# ML estimates for known or invented materials (not first-principles results)

According to ML-r2SCAN, the (10-13) face of Ca8TaN11 (space group P6_3/mmc) has a surface energy of 1.1 J/m².